Estimates, from a fitted model

# ML-estimated mean atomic volume [Å³/atom]; ML-estimated melting point [K]; ML-estimated Debye temperature θ_D [K]; ML-estimated Young modulus [GPa]
SbSeBr₀.₉₄Cl₀.₀₆ 28, 665, 150, 27
AlI3Cl5.25Br0.75 33, 350, 120, 12
Rb₂KP₂H₃O₈ 14.0, 848, 310, 38
LuAgCs₂F₆ 18.9, 1095, 210, 48
C₂Se₃N₄O₄ 16.3, 399, 190, 17
Co₂AsP₃ 13.6, 1423, 610, 280
AlNa₂P₂O₈ 11.7, 1210, 550, 90
IrLi₃CO₈ 10.5, 784, 390, 77